tetragonal Mg5Au4In in P4/mmm, #123; ML-r2SCAN meta-GGA; colour CIELAB (L*) 95.1
orthorhombic ScMgIn2 in Cmcm, #63; ML-r2SCAN meta-GGA; colour CIELAB (L*) 80.9
hexagonal Bi6Ir2Mg in P-6m2, #187; ML-r2SCAN meta-GGA; colour CIELAB (L*) 81.4
orthorhombic CaAgIr3 in Cmcm, #63; ML-r2SCAN meta-GGA; colour CIELAB (L*) 80.6
In2Ag7 in P-31m; ML-r2SCAN meta-GGA; colour CIELAB (L*) 90.2
CuTiSe in P213; ML-r2SCAN meta-GGA; colour CIELAB (L*) 71.6
cubic RaNi4Rh in F-43m, #216; ML-r2SCAN meta-GGA; colour CIELAB (L*) 80.5
orthorhombic ScGaSi in Pnma, #62; ML-r2SCAN meta-GGA; colour CIELAB (L*) 78.9
tetragonal LaSc2Zr in P-421m, #113; ML-r2SCAN meta-GGA; colour CIELAB (L*) 82.6
Mg4Rh3Au in R-3m; ML-r2SCAN meta-GGA; colour CIELAB (L*) 82.9
cubic NbGa7Mo11Ru14W5 in Fm-3m, #225; ML-r2SCAN meta-GGA; colour CIELAB (L*) 82.1
Rh3Ni2Si3 in Imma; ML-r2SCAN meta-GGA; colour CIELAB (L*) 76.2
monoclinic Mg6In7Ga8Bi7 in P21, #4; ML-r2SCAN meta-GGA; colour CIELAB (L*) 89.2
tetragonal YbMn2Ge2 in I4/mmm, #139; ML-r2SCAN meta-GGA; colour CIELAB (L*) 74.6
tetragonal MgIn4As5 in P4/mmm, #123; ML-r2SCAN meta-GGA; colour CIELAB (L*) 75.9
tetragonal CaSr2Pt2 in P4/mbm, #127; ML-r2SCAN meta-GGA; colour CIELAB (L*) 72.0
tetragonal Ba2InGaMg2 in P4mm, #99; ML-r2SCAN meta-GGA; colour CIELAB (L*) 79.4
orthorhombic IrFeCoPt in Pmmm, #47; ML-r2SCAN meta-GGA; colour CIELAB (L*) 84.5
orthorhombic V2NiMn2 in Amm2, #38; ML-r2SCAN meta-GGA; colour CIELAB (L*) 78.6
Y2NiCu2 in Immm; ML-r2SCAN meta-GGA; colour CIELAB (L*) 81.2
rhombohedral Zr3SnGe2Au3 in R3m, #160; ML-r2SCAN meta-GGA; colour CIELAB (L*) 76.6
orthorhombic AlGaCu4Pd4 in Fmm2, #42; ML-r2SCAN meta-GGA; colour CIELAB (L*) 81.7
SbCo4Si4 in I422; ML-r2SCAN meta-GGA; colour CIELAB (L*) 73.2
Pt3In8Al in Pm-3m; ML-r2SCAN meta-GGA; colour CIELAB (L*) 82.5